We used a machine-learned model to estimate what the named method would give for every value below; these are not calculations or measurements. Some random noise has been added.

The dopant segregation energy (positive if the dopant prefers the semiconductor interior to every interface site) obtained with estimated DFT (r2SCAN) for one copper atom in an interstitial position at the interface of Ge(001) with an overlayer of ScGe (remark: an idealized interface) is -1.14 eV.
The estimated DFT (r2SCAN) functional places the segregation energy (final minus initial energy as the dopant leaves the semiconductor interior for the best interface site) for iron at an interstitial site at the Pt3In/Si(110) interface (remark: an idealized interface) at -1.8 eV.
Our estimated hybrid DFT (HSE06) estimate of the binding energy Eb for neutral defects (positive if bound) for a defect pair of Cl at the O position and W at the Sc position (Cl_{O}–W_{Sc}) in C-type scandia is 0.58 eV.
Using estimated hybrid DFT (HSE06), we find that the Eb (positive means attraction) for neutral pair from neutral constituents for a Mg-for-B substitution next to interstitial N in cubic boron nitride (BN) (F-43m) is 1.0 eV.
Estimated hybrid DFT (HSE06) predicts the cluster binding energy (isolated neutral vacancy and dopants minus the neutral cluster) for a vacant site bordered by one Te and two Ga in substitutional positions in germanium (Ge) to be about 3.7 eV.
The binding energy Eb for neutral pair from neutral constituents (positive if bound) that estimated hybrid DFT (HSE06) assigns to a Ta dopant on a Zn site complexed with a F dopant on an O site in ZnO is -1.24 eV.
